# Learned estimates of DFT results for known or invented materials (not simulated directly)

ML-DFT-r2SCAN gives the (001) surface of CrAu8 (space group I4/mmm) a surface energy γ of 1.06 J/m².
ML-r2SCAN+rVV10 gives FrRbS(10-12) surface (space group P63/mmc) a surface energy γ of 0.34 J/m².
ML-DFT-r2SCAN predicts that TmHfN2(10-14) surface (space group R-3m) has a surface energy γ of 1.51 J/m².
ML-DFT-r2SCAN predicts that the (010) surface of SrNi3B (space group Imma) has a surface energy γ of 1.44 J/m².